Output of a DFT surrogate for real and hypothetical materials (not first-principles results):

ML-r²SCAN+rVV10 run on amorphous Sr25.5Hf16.3O58.2 (remark: a learned potential made the glass) finished: density = 6.20 g/cm³
ML-r2SCAN run on SrAg2Ge2 (I4/mmm), neutral Sr vacancy, Sr-rich finished: defect formation energy = 3.95 eV
ML-r²SCAN+rVV10 run on amorphous Fe84Ti9Sc7 oxide (remark: a learned potential made the glass) finished: density = 4.96 g/cm³
ML-r²SCAN+U run on MoO6Y2(0 1 -1) (P-1, #2), from the bulk band edges finished: ionization potential = 6.94 eV
ML-r²SCAN+U run on Cl5Lu2V (C2/c, #15) finished: energy of formation = -2.07 eV per atom
ML-r²SCAN+rVV10 run on Br5CaCsK2 (Cmc21, #36) finished: energy of formation = -2.12 eV per atom
ML-r²SCAN with HSE06 band edges run on Ag3PS4 (Pmn21, #31), fluorine incorporated on the sulfur sublattice (remark: further charges may be stable) finished: transition level above valence band (0/-1) = 1.41 eV
ML-r²SCAN+rVV10 run on IrO2(110) contact to MoS2 monolayer finished: unrelaxed work of separation = 0.54 J/m²
ML-r²SCAN+rVV10 run on InMo3 (C2/m, #12) finished: predicted band gap = 0.00 eV
ML-r2SCAN run on Si5SnGeSe (Amm2), (102) surface finished: surface energy = 0.93 J/m²
ML-r2SCAN run on BaNpO6Pt(10-11) (P312, #149), from the bulk band edges finished: ionization potential = 5.78 eV
ML-r2SCAN run on Cu6InP3(1 0 0) (Imm2, #44) finished: work function = 4.83 eV
ML-r²SCAN+rVV10 with HSE06 band edges run on Mg(0001) contact to MoSSe monolayer (Se side down) (remark: this method failed a lab check) finished: electron barrier = 0.59 eV
ML-HSE06 on a learned potential's paths run on YSc3Se6 (P21/m), Sc migration by the vacancy mechanism, charge: 2, path: the easiest finished: migration barrier = 1.13 eV
ML-r²SCAN+rVV10 run on Ga3InS4Se3Zn (P21, #4) finished: mean linear thermal expansion at 300 K = 8.3 ppm/K
ML-r²SCAN+D4 run on Ra2Sb(0001) (P-3m1, #164) finished: work function = 2.37 eV
ML-r2SCAN run on Ca5Au2/CdTe(001) finished: interface energy = -2.08 J/m²
ML-r²SCAN+rVV10 with HSE06 band edges run on monolayer GeSe on RhTe2 (remark: this method failed a lab check) finished: electron barrier = 1.54 eV
ML-r²SCAN with HSE06 band edges run on VRuAs (F-43m), C on As's site, in the growth that favours it most (remark: further charges may be stable) finished: formation energy with Fermi level in mid gap = 4.59 eV
ML-r²SCAN with HSE06 band edges run on ZnSnO3 (R-3), N on O's site, in the growth that favours it most (remark: further charges may be stable) finished: formation energy with Fermi level in mid gap = 2.94 eV
ML-r²SCAN+rVV10 run on LiCrO2 (2L) (remark: this method failed a lab check) finished: work of separation = 0.425 J/m²
ML-HSE06 run on CdF6Ni (R-3, #148) finished: energy of formation = -1.83 eV per atom
ML-RPBE run on GaGdSi(10-12) (P63/mmc, #194) finished: adsorption energy of H by RPBE = -0.30 eV
ML-HSE06 run on amorphous Y44Si43Al13 oxynitride with 12% N (remark: a learned potential made the glass) finished: predicted gap with tail states = 4.82 eV
ML-r²SCAN+rVV10 with HSE06 band edges run on InSb(100) on InAs(100) finished: valence offset (film less substrate) = 0.44 eV
ML-r²SCAN with HSE06's shift run on amorphous Pd45Zr33Si22 oxynitride with 46% N (remark: a learned potential made the glass; this method failed a lab check) finished: predicted Tauc gap = 2.87 eV
ML-r2SCAN run on Sb3Pt on amorphous HfO2 (remark: a learned potential made the glass; this method failed a lab check) finished: effective work function = 4.77 eV
ML-r2SCAN run on Al2As3GaGe6Si12(1 1 0) (I-4c2, #120) finished: surface energy = 1.23 J/m²
ML-r2SCAN run on La3Nd3Bi2O12 (Cmc21) finished: energy of formation = -3.09 eV per atom
ML-r2SCAN run on AgGa3Sr4 (Pmm2, #25) finished: energy of formation = -0.40 eV per atom
ML-r²SCAN+rVV10 with HSE06 band edges run on Li2Te(110) on cubic HfO2(111) finished: valence offset (film less substrate) = 2.70 eV
ML-r2SCAN run on amorphous Ge44In23As33 (remark: a learned potential made the glass) finished: static dielectric constant = 24.2